Machine-learning estimates, not calculations

## Fm-3m YH2(111) on P-6m2 LiPd(0001)
ML-estimated r2SCAN+rVV10 results
work per unit area to separate the interface into two free surfaces: 2.54 J/m^2

## Fm-3m Cu(100) on Pnma Ni2Ge(101)
ML-estimated r2SCAN+rVV10 results
work per unit area to separate the interface into two free surfaces: 2.99 J/m^2